Estimates for ideal, clean interfaces

With ML-r2SCAN+rVV10, we obtain for hexagonal Ru (0001) covered by α2-Ti3Al (0001) a work of separation of 5.5 J/m².
Calculations on rhombohedral NaScO2 (10-14) covered by cubic RhSi (110) with ML-r2SCAN+rVV10 (remark: this method failed a lab check: work of separation) yield a work of separation of 1.1 J/m².
Calculations on P-4m2 AlInAs2(112) [zincblende (110)] on I-42d CdSnAs2(110) with ML-r2SCAN+rVV10 yield a work of separation of 1.5 J/m².
With ML-r2SCAN+rVV10, we obtain for hexagonal AlN (10-10) covered by tetragonal Sr4As2O (001) a work of separation of 1.9 J/m².
Calculations on fcc Pd (111) covered by C49 ZrSi2 (001) with ML-r2SCAN+rVV10 yield a work of separation of 4.2 J/m².
Calculations on monoclinic CaGa4O7 (100) covered by orthorhombic AlTaO4 (001) with ML-r2SCAN+rVV10 yield a work of separation of 1.8 J/m².
With ML-r2SCAN+rVV10, we obtain for perovskite YScO3 (110) covered by orthorhombic Cu3Sn (100) (remark: this method failed a lab check: work of separation) a work of separation of 1 J/m².
Calculations on Fd-3m ZnGa2O4(100) on Pa-3 PtP2(100) with ML-r2SCAN+rVV10 yield a work of separation of 2.5 J/m².
Calculations on antiperovskite K3AuO (100) covered by rhombohedral LiPb (11-20) with ML-r2SCAN+rVV10 (remark: this method failed a lab check: work of separation) yield a work of separation of 0.5 J/m².
With ML-r2SCAN+rVV10, we obtain for cubic Ge (111) covered by orthorhombic LaOS (110) a work of separation of 1 J/m².
Calculations on tetragonal Mo5Ge3 (110) covered by tetragonal TaO2 (100) with ML-r2SCAN+rVV10 yield a work of separation of 1.8 J/m².
With ML-r2SCAN+rVV10, we obtain for Fm-3m Ag(110) on Fm-3m Co2MnSn(100) a work of separation of 2.8 J/m².
Calculations on ferroelectric orthorhombic ZrO2 (100) covered by antiperovskite Na3OCl (100) with ML-r2SCAN+rVV10 yield a work of separation of 1.5 J/m².
Calculations on hcp Os (0001) covered by cubic SrHg (111) with ML-r2SCAN+rVV10 yield a work of separation of 2.5 J/m².
Calculations on rhombohedral BaSnF6 (10-10) covered by tetragonal WO3 (001) with ML-r2SCAN+rVV10 yield a work of separation of 0.3 J/m².
With ML-r2SCAN+rVV10, we obtain for P-62m TaN(10-11) on P4/mmm CoPt(001) a work of separation of 3.9 J/m².
With ML-r2SCAN+rVV10, we obtain for cubic YB6 (110) covered by cubic ScPt (110) a work of separation of 3.1 J/m².
With ML-r2SCAN+rVV10, we obtain for tetragonal TiAlN2 (001) [rock salt (100)] covered by rhombohedral PdCoO2 (01-12) a work of separation of 3.2 J/m².
Calculations on P-3m1 BaMg2As2(0001) on Pm-3m LaAlO3(110) with ML-r2SCAN+rVV10 yield a work of separation of 1.1 J/m².
Calculations on B2 PrMg (100) covered by tetragonal Ni3P (100) with ML-r2SCAN+rVV10 yield a work of separation of 3.4 J/m².
Calculations on I4/mmm Sr2ZnN2(001) on Cmc21 Rb2Se3(010) with ML-r2SCAN+rVV10 yield a work of separation of 0.5 J/m².
Calculations on Pt (111)/TaN (110) (rock salt structure) with ML-r2SCAN+rVV10 (remark: this method has passed no lab check, and failed one on pairs that react) yield a work of separation of 4.7 J/m².
With ML-r2SCAN+rVV10, we obtain for rock-salt NdTe (100) covered by hexagonal TiSe (10-10) a work of separation of 0.9 J/m².
Calculations on I-42d CuBSe2(110) on P-3m1 CaMg2N2(0001) with ML-r2SCAN+rVV10 yield a work of separation of 0.5 J/m².
Calculations on rhombohedral CdCl2 (0001) covered by monoclinic Ti8Se3 (001) with ML-r2SCAN+rVV10 (remark: this method failed a lab check: work of separation) yield a work of separation of 1 J/m².
With ML-r2SCAN+rVV10, we obtain for hexagonal GaN (10-10) covered by cubic HfW2 (100) (remark: this method failed a lab check: work of separation) a work of separation of 3.5 J/m².
With ML-r2SCAN+rVV10, we obtain for Li(110) on GeO2(0001) (quartz structure) (remark: this method failed a lab check: a work of adhesion's change between two substrates) a work of separation of 2.4 J/m².
Calculations on I4/mcm TiSb2(101) on P63/m PrBr3(11-20) with ML-r2SCAN+rVV10 (remark: this method failed a lab check: work of separation) yield a work of separation of 0.4 J/m².
With ML-r2SCAN+rVV10, we obtain for hexagonal ZnO (10-10) covered by cubic SrTe (100) a work of separation of 0.9 J/m².
Calculations on cubic LaMg (100) covered by tetragonal YSi2 (001) with ML-r2SCAN+rVV10 yield a work of separation of 2.6 J/m².
Calculations on P4/mbm Nb3B2(110) on P63mc ZnO(0001)A with ML-r2SCAN+rVV10 (remark: this method failed a lab check: work of separation) yield a work of separation of 3.8 J/m².
Calculations on orthorhombic Pd3S (111) covered by cubic LaTe (100) with ML-r2SCAN+rVV10 yield a work of separation of 2.4 J/m².